ML estimates for known or invented materials.

[ML-r2SCAN] NiP on GaN(000-1): interfacial energy = 1.5 J/m2
[ML-r2SCAN] LaSn3/AlGaN2(000-1) Schottky junction: interfacial energy = 1.1 J/m2